Calculated results with some random noise added

HfO2, Br interstitial in the +1 charge state, polar orthorhombic by approximate r2SCAN -> kinetic barrier to long-range diffusion (along [1 0 0]) 0.81 eV
HfZrO4 (Pc), substitutional N on the O site with Y occupying one Zr site as its nearest neighbour, an ordered alloy by approximate HSE06 (remark: the host may rearrange around N_O–Y_Zr(+4); N_O–Y_Zr(+4) may not be converged; the host may rearrange around N_O(+5); N_O(+5) may not be converged) -> binding energy for N_O(+5) + Y_Zr(-1) → N_O–Y_Zr(+4) 0.9 eV